These calculated values have been blurred a little, so none is exact

According to approximate HSE06, the Hf_Al–Mg_Al complex in theta-Al2O3 has a pair binding energy ((Hf_Al-Mg_Al)′′ formed from Hf_Al′ + Mg_Al′, isolated defects minus complex) of -0.09 eV. At the approximate HSE06 level, vacancy-mediated C diffusion on the O sublattice in bixbyite In2O3 (neutral) (remark: r2SCAN's barrier changed by -0.36 eV from the smaller supercell to the larger, so it may not be converged in the cell's size) shows a migration barrier at least along [1 1 1] of 2.16 eV. According to approximate HSE06, the O_C–P_Si complex in 4H-SiC (space group P63mc) has a (1+/2+) thermodynamic transition level above the valence band edge of 1.09 eV. According to approximate HSE06, interstitial F next to interstitial F in monoclinic ZrO2 (space group P21/c) (remark: the host may rearrange around F_i–F_i(0); the host may rearrange around F_i(0); F_i can rearrange into a lower defect) has a pair binding energy (neutral defects, isolated defects minus complex) of 1.47 eV. According to approximate HSE06, Mg_Ge in α-quartz GeO2 (space group P3121) (remark: the host may rearrange around Mg_Ge(+1); the host may rearrange around Mg_Ge(+2)) has a (1+/2+) thermodynamic transition level above the valence band edge of 0.69 eV. According to approximate HSE06, the As_Ga–N_As complex in zincblende GaAs (remark: at or just beyond a band edge in HSE06) has a (0/1+) thermodynamic transition level above the valence band edge of -0.28 eV. According to approximate HSE06, the Ca_La–Sr_La complex in rhombohedral AlLaO3 has a (0/1+) thermodynamic transition level above the valence band edge of -0.02 eV. At the approximate HSE06 level, the H_i–H_i complex in zircon-type HfSiO4 shows a pair binding energy ((H_i-H_i)′′ formed from H_i′ + H_i′, isolated defects minus complex) of -0.01 eV. At the approximate HSE06 level, the La_Zr–Si_Hf complex in ZrHfO4 (space group Pc) (alloy in an ordered configuration) shows a pair binding energy (neutral defects, isolated defects minus complex) of 1.05 eV. At the approximate r2SCAN level, He migration by the interstitial mechanism in Cu (space group Fm-3m) (fcc) shows a migration barrier in all three dimensions of 0.07 eV. According to approximate HSE06, the C_O–V_O complex in alpha-quartz SiO2 (space group P3221) (remark: C_O–v_O(+2) has rearranged away from the named sites; the host may rearrange around C_O–v_O(+2); a lower state of C_O–v_O(+2) may be missing; C_O–v_O(+2) may not be converged) has a pair binding energy ((C_O-V_O)^{••} formed from C_O^{×} + V_O^{••}, isolated defects minus complex) of 0.67 eV. At the approximate HSE06 level, the Ga_Sn–V_Sn complex in romarchite (SnO) shows a pair binding energy (neutral defects, isolated defects minus complex) of 0.97 eV.